Estimated by a model fitted to DFT

{"formula": "RuO2(100) on LaSe(100)", "xc": "surrogate r2SCAN+rVV10", "work of separation [J/m2]": 3.15}
{"formula": "Ti(0001) on GeF2(101)", "xc": "surrogate r2SCAN+rVV10", "remark": "this method failed a lab check: work of separation", "work of separation [J/m2]": 3.43}
{"formula": "YGa2(10-11) on Cs2O(0001)", "xc": "surrogate r2SCAN+rVV10", "remark": "this method failed a lab check: work of separation", "work of separation [J/m2]": 0.47}
{"formula": "MgAu(110) on ScGe2(021)", "xc": "surrogate r2SCAN+rVV10", "work of separation [J/m2]": 1.71}
{"formula": "MoSi2(101) on CrSb(10-10)", "xc": "surrogate r2SCAN+rVV10", "work of separation [J/m2]": 2.01}
{"formula": "Pm-3m Ti3AlN(100) on F-43m YPtSb(100)", "xc": "surrogate r2SCAN+rVV10", "remark": "this method failed a lab check: work of separation", "work of separation [J/m2]": 2.42}
{"formula": "MgIn2S4(100) on TlBr(100)", "xc": "surrogate r2SCAN+rVV10", "work of separation [J/m2]": 0.36}
{"formula": "Im-3m Na(110) on Cmcm Zr3AlN(021)", "xc": "surrogate r2SCAN+rVV10", "work of separation [J/m2]": 1.25}
{"formula": "Zn(0001) on ScPt(110)", "xc": "surrogate r2SCAN+rVV10", "work of separation [J/m2]": 2.02}
{"formula": "Cmc21 HfGeTe4(010) on P6/mmm Li3N(10-10)", "xc": "surrogate r2SCAN+rVV10", "work of separation [J/m2]": 0.4}
{"formula": "ZnSiN2(010) on InTaO4(010)", "xc": "surrogate r2SCAN+rVV10", "work of separation [J/m2]": 2.35}
{"formula": "YSi(111) on PrScO3(100)", "xc": "surrogate r2SCAN+rVV10", "remark": "this method failed a lab check: work of separation", "work of separation [J/m2]": 1.39}
{"formula": "YIr2(111) on BaPd(010)", "xc": "surrogate r2SCAN+rVV10", "work of separation [J/m2]": 2.14}
{"formula": "TaSe3(001) on YPt3(110)", "xc": "surrogate r2SCAN+rVV10", "work of separation [J/m2]": 2.08}
{"formula": "LaSn3(110) on Zr2InN(10-10)", "xc": "surrogate r2SCAN+rVV10", "work of separation [J/m2]": 1.73}
{"formula": "CuMnAs(100) on LaRh2(100)", "xc": "surrogate r2SCAN+rVV10", "work of separation [J/m2]": 2.93}
{"formula": "C2/m SrBi2O4(100) on P-3m1 Ba3MgNb2O9(01-11)", "xc": "surrogate r2SCAN+rVV10", "work of separation [J/m2]": 0.72}
{"formula": "Fm-3m Rh2P(100) on R-3m Ba2NF(10-14)", "xc": "surrogate r2SCAN+rVV10", "remark": "this method failed a lab check: work of separation", "work of separation [J/m2]": 2.51}
{"formula": "hexagonal Co(0001) on FePd(101)", "xc": "surrogate r2SCAN+rVV10", "work of separation [J/m2]": 3.86}
{"formula": "ScPt(110) on 1T'-MoTe2(001)", "xc": "surrogate r2SCAN+rVV10", "work of separation [J/m2]": 1.27}
{"formula": "Cu2GeTe3(101) on SrF2(111)", "xc": "surrogate r2SCAN+rVV10", "remark": "this method failed a lab check: work of separation", "work of separation [J/m2]": 0.3}
{"formula": "PdTe(10-10) on SrF2(110)", "xc": "surrogate r2SCAN+rVV10", "remark": "this method failed a lab check: work of separation", "work of separation [J/m2]": 0.34}
{"formula": "Pt2Ge(11-21) on TiSb2(110)", "xc": "surrogate r2SCAN+rVV10", "work of separation [J/m2]": 2.39}
{"formula": "Sn(100) on TaB(010)", "xc": "surrogate r2SCAN+rVV10", "work of separation [J/m2]": 3.39}